Machine-learning estimates, not calculations

* δ-MoN-type MoN(0001)/V(110) interface: ML-predicted r2SCAN+rVV10 (remark: this method has passed no lab check, and failed one on pairs that react) interfacial work of separation 6.24 J/m²
* Al(111) (Fm-3m) deposited on HfO2(010) (Pbca): ML-predicted r2SCAN+rVV10 (remark: this method failed a lab check: work of separation) interfacial work of separation 1.44 J/m²
* WC(10-11) (P-6m2) deposited on WB2(10-12) (P63/mmc): ML-predicted r2SCAN+rVV10 interfacial work of separation 4.71 J/m²
* R-3 CrI3(0001) on P-3m1 MgAl2C2(0001): ML-predicted r2SCAN+rVV10 interfacial work of separation 0.48 J/m²
* SrZrO3(001) (Pnma) deposited on CaPtO3(110) (Cmcm): ML-predicted r2SCAN+rVV10 interfacial work of separation 2.15 J/m²
* RbAlF4(001) (P4/mbm) deposited on SiO2(100) (P41212): ML-predicted r2SCAN+rVV10 interfacial work of separation 0.4 J/m²
* Ti3AlC2(0001) (P63/mmc) deposited on Ca(110) (Fm-3m): ML-predicted r2SCAN+rVV10 interfacial work of separation 1.75 J/m²
* Pb(111) (Fm-3m) deposited on LaMg3(110) (Fm-3m): ML-predicted r2SCAN+rVV10 interfacial work of separation 1.49 J/m²